Compound	Space group	Method	Remark	Result
Pnma PtSi(101) on Pbca PdS2(001)	-	ML-r²SCAN+rVV10 with HSE06 band edges	this method failed a lab check	n-type SBH 0.4 eV
Cu2TiY	Fm-3m, #225	ML-r²SCAN	-	unscreened plasma frequency 3.9 eV